ZnO/Hg0.3125Zn0.6875O on GaN(10−10) | ML-HSE06 with spin–orbit coupling | predicted bandgap of Hg0.3125Zn0.6875O 1.55 eV